- monoclinic Na2PdF4 (space group P2_1/c), at 300 K: ML-r2SCAN isotopically pure lattice thermal conductivity 2.14 W/m·K